{"compound": "AlBi4S3", "space_group": "Cmmm, #65", "method": "ML-r2SCAN", "second-order elastic constant C13 [GPa]": 36}
{"compound": "InIr2Si2", "space_group": "R-3, #148", "method": "ML-r2SCAN+rVV10", "mean atomic volume [Å3/atom]": 16}